Estimates, from a fitted model

# ML-estimated band gap [electron volts]; ML-estimated modulus of rigidity [GPa]; ML-estimated thermal conductivity λ [W/(m K)]; ML-estimated highest Γ-point phonon frequency [cm-1]
MgTe0.98Se0.02 = 3.49 12 5.8 270
Si2.25Ge0.75Bi3O10.5 = 4.09 46 1.78 1000
Pnma HoFe0.19Cr0.81O3 = 2.41 100 3.37 700
FeBi2I2O11 = 2.21 41 1.85 780
HfSe1.5Te0.5 = 0.68 23 2.96 220
CsDyMnSe3 = 1.99 14 0.90 230
P31m Ir6In32S5.25Te15.75 = 0.70 22 0.86 270
Sr3GeSb2S8 = 1.90 20 0.78 410
P0.89Zn0.11O2 = 6.21 25 3.01 1300
nickel dioxide = 0.96 55 61 650
Bi1.7In0.3Se3 = 0.56 18 0.61 180
Rb2Tb2H2SeO8 = 4.57 27 1.11 1800
PrInSe3 = 1.20 26 0.81 220
Rb3Ta3Cl4Br9 = 1.53 7.1 0.66 310
Ti2TeO5 = 2.39 52 2.40 810
Eu2SnSe2O10 = 2.95 35 2.68 860
Rb2YCl5O15 = 7.13 9 1.12 1100
Cu2GePbS4 = 1.80 25 0.87 390
TaSbSe4 = 0.85 18 1.16 270
CeCo3.88Os0.12As12 = 0.20 80 4.80 320
Sr0.3Sn2.7PO5F = 3.67 18 1.40 1100
NaTc12Cl0.75Br24.25 = 1.94 7.4 1.14 320
BeSe0.6Te0.4 = 3.15 48 32.7 550
Cu1.8S0.96O0.04 = 2.19 26 1.19 360
LiAg3TeS4 = 1.67 11 0.379 420
Tl4Ge2S6TeSe3 = 1.66 12 0.450 400
Zn0.76Co0.24S = 2.69 31 5.6 350
Fe0.48Ga1.52O3 = 2.80 80 8.2 740
Al0.99Hg0.01P0.99Te0.01 = 2.40 47 25.8 450
Mn0.07TePb0.93 = 0.39 23 1.61 45
Al0.2Ga0.8VTe2O8 = 2.92 35 1.63 930
Mg2CdAs2 = 1.09 28 1.98 260